Estimated by a model fitted to DFT

estimated HSE predicts that the Ba_Zr-Ga_Zr complex in monoclinic zirconium(IV) oxide (remark: shallow levels aren't counted) has a (0/−) defect level below the bottom of the conduction band of 4.37 eV.
estimated HSE predicts that the In_O-Mo_In complex in c-diindium trioxide (remark: shallow levels aren't counted) has a (6+/5+) defect level above the top of the valence band of 0.82 eV.
ML-predicted HSE gives P on Sb's site next to interstitial N in zinc-blende GaSb (F-43m) an E_b (P_Sb^{0} + N_i^{+} -> (P_Sb-N_i)^{+}, > 0 is attractive) of 0.65 eV.
surrogate r²SCAN predicts that the Ag–vacancy pair moving on the Zr sublattice in rock salt zirconium(III) nitride has a migration barrier of 3.35 eV.
estimated HSE gives the Nb_Mg-Li_i complex in cubic MgO (magnesium monoxide) (Fm-3m, cubic) an E_b (Nb_Mg^{3+} + Li_i^{+} -> (Nb_Mg-Li_i)^{4+}, > 0 is attractive) of -1.21 eV.
ML-HSE predicts that F on O's site next to N on O's site in rutile TiO2 (P42/mnm) (remark: shallow levels aren't counted) has a (8+/6+) defect level above the top of the valence band of 0.48 eV.
ML-predicted HSE predicts that the complex formed by Ag at a substitutional site and vanadium at a substitutional site in diamond cubic elemental silicon (Fd-3m, cubic) has an E_b (Ag_Si^{0} + vanadium_Si^{+} -> (Ag_Si-vanadium_Si)^{+}, > 0 is attractive) of 1.01 eV.
ML-estimated HSE predicts that P on C's site next to S on Si's site in 4H-SiC (P63mc) has an E_b (Fermi level at the valence band maximum, > 0 is attractive) of -1 eV.
ML-HSE gives the Zn_Mo-K_i complex in 2H-moly disulfide an E_b (Fermi level in the middle of the gap, > 0 is attractive) of 1.06 eV.
ML-HSE gives the Ti_Hf-H_i complex in m-hafnium(IV) oxide an E_b (Ti_Hf^{-} + H_i^{+} -> (Ti_Hf-H_i)^{0}, > 0 is attractive) of 0.57 eV.
estimated HSE predicts that the V_In-V_Zn complex in monoclinic InGaZnO4 (indium gallium zinc oxide) (P2/m, monoclinic) (compositionally ordered alloy) has an E_b (V_In^{0} + V_Zn^{-} -> (V_In-V_Zn)^{-}, > 0 is attractive) of 1.22 eV.
ML-HSE predicts that Mo on Ga's site next to Ta on Ga's site in wurtzite GaN (P63mc) has an E_b (Mo_Ga^{3+} + Ta_Ga^{2+} -> (Mo_Ga-Ta_Ga)^{5+}, > 0 is attractive) of -2.41 eV.
surrogate HSE gives C on O's site next to Nb on Al's site in alpha-Al2O3 (R-3c) (remark: shallow levels aren't counted) a (5+/4+) defect level above the top of the valence band of 1.33 eV.
ML-estimated HSE gives the Cl_i-Fe_i complex in wurtzite beryllium monoxide (P6_3mc, hexagonal) (remark: shallow levels aren't counted) a (+/0) defect level above the top of the valence band of 5.22 eV.
ML-predicted HSE gives Ca on La's site next to Sb on Al's site in rhombohedral LaAlO3 (R-3c) an E_b (Ca_La^{-} + Sb_Al^{0} -> (Ca_La-Sb_Al)^{-}, > 0 is attractive) of 0.17 eV.
ML-r²SCAN gives Ru migration by the interstitial mechanism in InP (F-43m) (zinc-blende, charge +1) a migration barrier of 0.81 eV.
ML-predicted HSE predicts that As migration by the interstitial mechanism in Si2N2O (Cmc21) (orthorhombic, charge +3) has a migration barrier of 0.96 eV.
ML-HSE gives the Cd_Si-Mg_Si complex in alpha-quartz silicon(IV) oxide (P3_221, trigonal) an E_b (Cd_Si^{-} + Mg_Si^{-} -> (Cd_Si-Mg_Si)^{2-}, > 0 is attractive) of 1.11 eV.
ML-HSE predicts that Mg on Ga's site next to Mo on Ga's site in β-Ga2O3 (C2/m) (remark: shallow levels aren't counted) has a (+/0) defect level below the bottom of the conduction band of 1.73 eV.
estimated HSE gives Ca on W's site next to Y on W's site in 2H-WS2 (P63/mmc) an E_b (Fermi level at the valence band maximum, > 0 is attractive) of 1.38 eV.
surrogate HSE predicts that the Ag_Zn-Ca_Zn complex in B4 zinc monoxide has an E_b (Ag_Zn^{+} + Ca_Zn^{0} -> (Ag_Zn-Ca_Zn)^{+}, > 0 is attractive) of 0.06 eV.
ML-predicted HSE gives Fe on Zn's site next to N on Te's site in ZnTe (F-43m) an E_b (Fe_Zn^{0} + N_Te^{-} -> (Fe_Zn-N_Te)^{-}, > 0 is attractive) of 0.23 eV.
surrogate HSE predicts that the Ba_Y-Ge_Y complex in cubic yttrium sesquioxide has an E_b (Ba_Y^{+} + Ge_Y^{+} -> (Ba_Y-Ge_Y)^{2+}, > 0 is attractive) of 0.81 eV.
estimated HSE gives Mg on Sc's site next to Sr on Sc's site in cubic Sc2O3 (Ia-3) an E_b (Fermi level in the middle of the gap, > 0 is attractive) of -0.09 eV.